Learned estimates of DFT results (not simulated directly)

amorphous W0.82Te0.14Al0.04Ox was studied in ML-r2SCAN with HSE06's shift (remark: a learned potential made the glass; this method failed a lab check), where its estimated optical band gap E_g from the Tauc plot equals 3.91 eV. amorphous Te0.5Ge0.19Se0.18Si0.13 was studied in ML-r2SCAN+rVV10 (remark: a learned potential made the glass), where its Young's modulus equals 18.2 GPa. Hf8Al14Zn11Rh in Fd-3m was studied in ML-PBEsol, where its shear modulus μ equals 75 GPa. Within ML-r2SCAN+rVV10, amorphous PbSrOx (Pb:Sr = 93:7) (remark: a learned potential made the glass) is found to have a formation energy per atom (E_form) of -1.31 eV per atom.